| Formula | Symmetry | Case | Theory | Remark | Result |
|---|---|---|---|---|---|
| Ac$_{2}$Ce$_{2}$O$_{7}$ | #15 | at a temperature of 300 K | ML-r2SCAN | - | mode-heat-capacity-weighted average anharmonic linewidth as a percentage of frequency 3.29 |
| Au$_{3}$BaLi$_{2}$ | #63 | - | ML-r²SCAN+rVV10 | - | E$_{coh}$ per atom 3.41 eV per atom |
| Br$_{40}$Mg$_{2}$Pb$_{10}$Sn$_{3}$Sr$_{5}$ | #4 | - | ML-r²SCAN shifted to the HSE06 gap + SOC | - | refractive-index anisotropy at 589 nm 0.040 |
| β-silicon nitride-type Si$_{3}$N$_{4}$(10$\bar{1}$0)–CuZn(110) interface | - | - | ML-r²SCAN+rVV10 | this method failed a lab check | contact angle 79 ° |
| Ba$_{4}$As$_{2}$O(110) with a TiN(100) overlayer | - | - | ML-r²SCAN+rVV10 with HSE06 band edges | this method failed a lab check | p-type Schottky barrier height 0.75 eV |
| In4SbAs | C2/m | - | ML-r2SCAN | - | bulk modulus (K) 41 GPa |
| CdHoP$_{2}$Rb | #164 | - | ML-r2SCAN | 4f moments left out | net magnetization 0.000 μB per atom |
| Zn19V14Te18S4 | P-4m2 | - | ML-r2SCAN | - | N(E$_{F}$) 0.139 per eV per atom |
| F$_{5}$Hg$_{3}$Pd | #127 | - | ML-r2SCAN | - | C13 44 GPa |
| BaGaRuZn$_{2}$ | #123 | - | ML-r2SCAN | - | longitudinal acoustic velocity 4.25 km s⁻¹ |
| BiCd$_{4}$Cl$_{5}$S$_{2}$ | #4 | - | ML-r²SCAN + SOC | - | SOC-induced conduction-band spin splitting 34.5 meV |
| Ti5Rh6Al | Immm | - | ML-r2SCAN | - | universal anisotropy 0.282 |
| La4Mg2Sc7In21Ag6 | I4/mmm | - | ML-r2SCAN | - | C33 109 GPa |
| Ge$_{2}$O$_{5}$Y$_{2}$ | #8 | - | ML-r²SCAN+U | - | net magnetization 0.000 μB per atom |
| Be2SnN2 | I4/mmm | - | ML-r2SCAN | - | valence band DOS mass 1.73 m_e |
| Bi$_{10}$Hf$_{9}$Ti$_{6}$V$_{5}$Zr$_{15}$ | #189 | - | ML-r2SCAN | - | reflectance at 450 nm 50.3 % |
| BiFeV$_{6}$ | #200 | - | ML-r2SCAN | - | reflectance at 450 nm 58.2 % |
| ZrC(110)–Ni(001) interface | - | - | ML-r²SCAN+rVV10 | this method failed a lab check | contact angle 58 ° |
| Zr3FeAl3Si2 | P-62m | - | ML-r2SCAN | - | C44 117.1 GPa |
| Sc2Sn2Be | I422 | - | ML-r2SCAN | - | universal anisotropy 0.30 |
| Li3ZrPt2H12 | Pmc21 | - | ML-r2SCAN | - | modulus of elasticity in tension 75 GPa |
| HgP$_{2}$ | #96 | C replacing P | ML-DD-RSH-CAM | further charges may be stable | E$_{c}$ − ε(−1/0) 1.59 eV |
| K$_{2}$MgS$_{4}$Si | #125 | - | ML-HSE06 | - | predicted E$_{g}$ (with SOC) 4.12 eV |
| TcIr2Al | Fm-3m | - | ML-r2SCAN | - | width of the widest forbidden frequency range between phonon bands 39 1/cm |